Formula  Space group  System  Method  Remark  Result
MoSeO  R3m, No. 160  O-on-Mo antisite defect  ML-r2SCAN+rVV10 with HSE06 band edges  further charges may be stable  acceptor ionization energy (0/-1) 0.69 eV
Sr2Ca3Sc3Al2O20  Pmn21  -  ML-r2SCAN+U  without LO-TO splitting  maximum zone-center phonon frequency (no LO-TO splitting) 1107 cm^-1
YPdAg  Cmcm, No. 63  (021) slab  ML-r2SCAN+rVV10  -  E_vac − EF 3.47 eV
amorphous Se0.89Te0.08Lu0.03  -  -  ML-r2SCAN+rVV10  a learned potential made the glass  density ρ 4.45 g/cm3
ZrAgIr  Pnma, No. 62  (001) slab  an ML model of the study of adsorption in HSE06+D4 (starting from r2SCAN's structures)  -  HSE06-D4 adsorption energy of OH -0.56 eV
NiMoO3  Pnma, No. 62  (010) slab, from the bulk band edges  ML-r2SCAN+U  -  ionization potential 5.35 eV
Al(111) deposited on rutile-structured GeO2(110)  -  -  ML-r2SCAN+rVV10  this method failed a lab check  interface separation energy 1.56 J/m²
zirconium pyroarsenate (ZrAs2O7)  C2, No. 5  -  ML-DFT (r2SCAN)  -  high-frequency dielectric constant ε∞ (r2SCAN) 3.24
KNiO  Cmcm  -  ML-DFT (r2SCAN)  -  ΔHf -1.02 eV/atom
SrAl2GeO6  R-3, No. 148  (10-11) slab, from the bulk band edges  ML-hybrid DFT (HSE06)  -  ionization potential 8.14 eV
MgMn2Sb2  P-3m1, No. 164  -  ML-DFT (r2SCAN)  -  hole effective mass 0.47 m0
Ba3PS  P2_1/m, No. 11  -  ML-hybrid DFT (HSE06)  -  predicted E_gap 0.00 eV
amorphous Co0.75Si0.19Hf0.06  -  -  ML-DFT (r2SCAN)  a learned potential made the glass  density ρ 8.72 g/cm3
WIr5  P6_322, No. 182  interchange of one Ir atom and one W atom, charge: 0  ML-DFT (r2SCAN)  -  antisite pair formation energy (nearby sites) 0.73 eV
K2LiRuF6  I4/mmm, No. 139  -  ML-DFT (r2SCAN)  -  isotropic average of the lattice thermal conductivity tensor at room temperature without isotopic disorder (phonon Boltzmann equation, r2SCAN meta-GGA) 1.69 W/m·K
CaCu3Al2  P6/mmm, No. 191  -  ML-DFT (r2SCAN)  -  predicted E_gap 0.00 eV